Surrogate-model predictions

- PdSi(011)/IrSi(011) interface: surrogate r²SCAN+rVV10 work of separation 3.64 J m⁻²
- HfB₂(101̄1)/CuRhO₂(011̄2) interface: surrogate r²SCAN+rVV10 (remark: this method failed a lab check: work of separation) work of separation 3.09 J m⁻²
- Nb₃Sn(110)/Ru₂B₃(101̄0) interface: surrogate r²SCAN+rVV10 work of separation 5.35 J m⁻²
- CoGa(111)/Ti₂InN(0001) interface: surrogate r²SCAN+rVV10 work of separation 4.97 J m⁻²
- TbZn(100)/SrMg(100) interface: surrogate r²SCAN+rVV10 work of separation 1.74 J m⁻²
- V(100)/Cu₂ZnSiS₄(010) interface: surrogate r²SCAN+rVV10 (remark: this method failed a lab check: work of separation) work of separation 2.32 J m⁻²
- RuAl(110)/Sr₂SnS₄(100) interface: surrogate r²SCAN+rVV10 (remark: this method failed a lab check: work of separation) work of separation 1.02 J m⁻²
- Ac(100)/BaSnO₃(100) interface: surrogate r²SCAN+rVV10 (remark: this method failed a lab check: work of separation) work of separation 3.27 J m⁻²